ML-r²SCAN predicts that Pa5B2S (#164) has a highest plasma frequency of 2.98 eV.
ML-r²SCAN gives Ir4Ga8B (#142) a highest plasma frequency of 2.10 eV.
ML-r²SCAN gives BaAu2Zn2 (#139) a highest plasma frequency of 5.64 eV.
ML-r²SCAN predicts that Sc2Mn2Ca2C (#12) has a highest plasma frequency of 2.18 eV.
ML-r²SCAN predicts that Ga2TaPt3 (#2) has a highest plasma frequency of 4.13 eV.
ML-r²SCAN gives Sr2PdAl2 (#12) a highest plasma frequency of 4.23 eV.
ML-r²SCAN predicts that LaScAg4Pd8Au5 (#107) has a highest plasma frequency of 4.23 eV.
ML-r²SCAN gives Zn3AgSc5 (#193) a highest plasma frequency of 2.60 eV.
ML-r²SCAN+U predicts that CuGaRuO6 (P4/nmm) has a highest plasma frequency of 1.08 eV.
ML-r²SCAN gives Cd3NbCo2 (#65) a highest plasma frequency of 3.17 eV.
ML-r²SCAN gives Fe3Cu (#11) a highest plasma frequency of 6.35 eV.
ML-r²SCAN predicts that Mg6In5Sb (#10) has a highest plasma frequency of 7.64 eV.